# Output of a DFT surrogate for materials that may not exist (not simulated directly)

ML-r²SCAN run on Zn2HfO4 (space group No. 227) finished: electron density of states mass = 0.34 m_e
ML-r²SCAN run on NiPd3Ga8 (space group No. 148) finished: highest plasma frequency = 6.15 eV
ML-r²SCAN run on Zr2FeRuSi2 (space group No. 115) finished: elastic constant (C11) = 241 GPa
ML-HSE run on Zn2GeTa2O9 (space group No. 161) finished: volume = 10.9 Å³/atom
ML-r²SCAN run on Sr18LaGa3Ag2 (space group No. 5) finished: lowest plasmon = 8.0 eV
ML-r2SCAN+U run on Ac4Nb2Cu6Ni11O28 (space group Fm-3m) finished: net magnetic moment = 0.005 μB/atom
ML-r2SCAN+U run on BaLaMnNbO6 (space group No. 1) finished: magnon bandwidth = 2.43 meV
ML-r2SCAN+U run on K3MoF7 (space group R3m) finished: distance to the next conduction band of its spin = 1.32 eV
ML-r²SCAN run on Sm3Sc3Cr4Ga12Ru4 (space group Cmcm) finished: interband ε2 (1 eV) = 30.6
ML-r²SCAN run on CaZn2 (space group No. 139) finished: sunlight absorbed by an opaque piece = 29.8 %
ML-r2SCAN+U and HSE06 run on SrNi2(PO4)2 (space group P-1) finished: ionic permittivity = 5.5
ML-r²SCAN run on LaIrAl (space group No. 189) finished: interband ε2 (2 eV) = 17.4